ML-r²SCAN gives SrMg3SnIr5Au3 (space group P2) a reflectance (633 nm) of 57 %. ML-r²SCAN gives a neutral platinum vacancy in orthorhombic RhPt₂ (space group Immm) (Pt-rich) a change of net moment of -0.6 μB.